{"compound": "double-layer MgBi2O4", "method": "ML-r2SCAN+rVV10", "remark": "this method failed a lab check", "separation work [J m⁻²]": 0.397}